# Output of a DFT surrogate for real and hypothetical materials

With ML-r2SCAN+D3, we obtain for a-Ge₀.₇₉Si₀.₁₄Ga₀.₀₇ (remark: a learned potential made the glass) a formation energy E_f of -0.2 eV per atom.

Calculations on a-Si₀.₈₆La₀.₁₄Ox with ML-DFT (r2SCAN) (remark: a learned potential made the glass) yield a formation energy E_f of -3.0 eV per atom.

Calculations on amorphous S91Ti5Sr4 oxynitride with 31% N with ML-DFT (r2SCAN) (remark: a learned potential made the glass) yield a formation energy E_f of -1.6 eV per atom.

With ML-DFT (r2SCAN), we obtain for amorphous Si69Mg26Ti5 oxide (remark: a learned potential made the glass) a formation energy E_f of -2.9 eV per atom.

Calculations on amorphous Sb21Ta12Se42S25 with ML-r2SCAN+D3 (remark: a learned potential made the glass) yield a formation energy E_f of -0.3 eV per atom.

Calculations on amorphous La58Ta27Ti7As8 oxide with ML-DFT (r2SCAN) (remark: a learned potential made the glass) yield a formation energy E_f of -3.3 eV per atom.

With ML-DFT (r2SCAN), we obtain for amorphous Si61Y26Al13 oxynitride with 18% N (remark: a learned potential made the glass) a formation energy E_f of -2.8 eV per atom.

Calculations on a-S₀.₆₇Se₀.₂₄Al₀.₀₉ with ML-r2SCAN+D3 (remark: a learned potential made the glass) yield a formation energy E_f of -0.1 eV per atom.

With ML-r2SCAN+D3, we obtain for amorphous Ga18Al4S78 (remark: a learned potential made the glass) a formation energy E_f of -0.3 eV per atom.

With ML-r2SCAN+D3, we obtain for a-Se₀.₄₆As₀.₄₃Ge₀.₀₈Sc₀.₀₃ (remark: a learned potential made the glass) a formation energy E_f of -0.1 eV per atom.

Calculations on a-Ge₀.₇₉Sc₀.₁₆Sr₀.₀₅Ox with ML-DFT (r2SCAN) (remark: a learned potential made the glass) yield a formation energy E_f of -2.3 eV per atom.

With ML-DFT (r2SCAN), we obtain for a-Si₀.₅₉Ta₀.₃₅Y₀.₀₆Ox (remark: a learned potential made the glass) a formation energy E_f of -3.0 eV per atom.